Estimated by a model fitted to DFT

We ran ML-r²SCAN+rVV10 on SrRuO3(010) deposited on CaMg2Bi2(0001) (remark: this method failed a lab check: work of separation) and found that its work of separation W_sep is 2.5 J/m2.

When MgB2(10-10) deposited on SrSi6N8(010) is calculated with ML-r²SCAN+rVV10 (remark: this method failed a lab check: work of separation), the work of separation W_sep is 2.7 J/m2.

We ran ML-r²SCAN+rVV10 on Pr(0001) deposited on Co2MnSi(110) and found that its work of separation W_sep is 3.1 J/m2.

When YGa2(11-20) deposited on Ta(111) is calculated with ML-r²SCAN+rVV10, the work of separation W_sep is 3.3 J/m2.

When R-3m Bi2Te3(0001) on Pnma YAlO3(001) is calculated with ML-r²SCAN+rVV10, the work of separation W_sep is 0.3 J/m2.

When a Tl(0001) coating on Mo2N(001) is calculated with ML-r²SCAN+rVV10 (remark: this method has passed no lab check, and failed one on pairs that react), the work of separation W_sep is 1.6 J/m2.

We ran ML-r²SCAN+rVV10 on Pm-3m TiTc(100) on C2/m TaAs2(20-1) and found that its work of separation W_sep is 3.6 J/m2.

When a Pt(001) coating on ε-TaN-structured TaN(11−20) is calculated with ML-r²SCAN+rVV10 (remark: this method has passed no lab check, and failed one on pairs that react), the work of separation W_sep is 2.5 J/m2.

We ran ML-r²SCAN+rVV10 on Mo3Ga(100) deposited on BaAg5(0001) and found that its work of separation W_sep is 2.7 J/m2.

We ran ML-r²SCAN+rVV10 on Ta(110) deposited on NiSi(001) and found that its work of separation W_sep is 4.3 J/m2.

When CuBr(100) deposited on CaF2(110) is calculated with ML-r²SCAN+rVV10, the work of separation W_sep is 0.4 J/m2.

When YB4(001) deposited on ZrSiS(001) is calculated with ML-r²SCAN+rVV10, the work of separation W_sep is 1.7 J/m2.

When Pd5B2(100) deposited on Sr3V2O8(01-12) is calculated with ML-r²SCAN+rVV10 (remark: this method failed a lab check: work of separation), the work of separation W_sep is 0.9 J/m2.

When PtCoO2(0001) deposited on TaP(001) is calculated with ML-r²SCAN+rVV10, the work of separation W_sep is 7.3 J/m2.

When Pt2B(0001) deposited on cubic C(100) is calculated with ML-r²SCAN+rVV10 (remark: this method failed a lab check: work of separation), the work of separation W_sep is 3.9 J/m2.

When TiSi2(001) (Fddd) deposited on FeCo(110) is calculated with ML-r²SCAN+rVV10, the work of separation W_sep is 4.4 J/m2.

When Nb4O5(100) deposited on SrTe(100) is calculated with ML-r²SCAN+rVV10 (remark: this method failed a lab check: work of separation), the work of separation W_sep is 1.1 J/m2.

When Tb(10-10) deposited on B13C2(01-15) is calculated with ML-r²SCAN+rVV10, the work of separation W_sep is 4.6 J/m2.

We ran ML-r²SCAN+rVV10 on Fm-3m Rh2P(111) on R-3m CuInO2(01-12) (remark: this method failed a lab check: work of separation) and found that its work of separation W_sep is 1.4 J/m2.

When YB2(10-11) deposited on VNi3(001) is calculated with ML-r²SCAN+rVV10, the work of separation W_sep is 3.8 J/m2.

We ran ML-r²SCAN+rVV10 on Ir(110) deposited on Ir3Si(001) and found that its work of separation W_sep is 5.4 J/m2.

We ran ML-r²SCAN+rVV10 on BaPdS2(010) deposited on SrZnO2(001) and found that its work of separation W_sep is 1.2 J/m2.

We ran ML-r²SCAN+rVV10 on NiSi(001) deposited on LiCl(100) (remark: this method failed a lab check: work of separation) and found that its work of separation W_sep is 0.4 J/m2.

When Ag2F(01-11) deposited on MgTiO3(10-14) is calculated with ML-r²SCAN+rVV10 (remark: this method failed a lab check: work of separation), the work of separation W_sep is 1.1 J/m2.

We ran ML-r²SCAN+rVV10 on Mg(0001) deposited on Ca3WO6(010) (remark: this method failed a lab check: work of separation) and found that its work of separation W_sep is 1.3 J/m2.

We ran ML-r²SCAN+rVV10 on YH2(111) deposited on Hf2Si(101) and found that its work of separation W_sep is 2.1 J/m2.

When PbS(100) deposited on CaSO4(010) is calculated with ML-r²SCAN+rVV10, the work of separation W_sep is 0.3 J/m2.

We ran ML-r²SCAN+rVV10 on Nb3Au(111) deposited on Sb(0001) and found that its work of separation W_sep is 2.4 J/m2.

We ran ML-r²SCAN+rVV10 on Cmcm AgCuS(100) on P63mc CdS(10-10) and found that its work of separation W_sep is 0.7 J/m2.

We ran ML-r²SCAN+rVV10 on Al(100) deposited on YCu5(10-10) and found that its work of separation W_sep is 2.7 J/m2.

We ran ML-r²SCAN+rVV10 on LaCu2(10-11) deposited on SmSF(001) (remark: this method failed a lab check: work of separation) and found that its work of separation W_sep is 1.5 J/m2.

When Hf(0001) deposited on Zr5Ge3(10-10) is calculated with ML-r²SCAN+rVV10, the work of separation W_sep is 3.7 J/m2.